Crystal, Space group, Case, Functional, Remark, Defect formation energy E^f for a mid-gap Fermi level [eV]
As2Te3 (arsenic telluride), "P21/c, No. 14", "tellurium antisite on the arsenic site, at the allowed chemical potentials that minimize its formation energy", ML-r²SCAN+rVV10 with HSE06 band edges, further charges may be stable, 0.70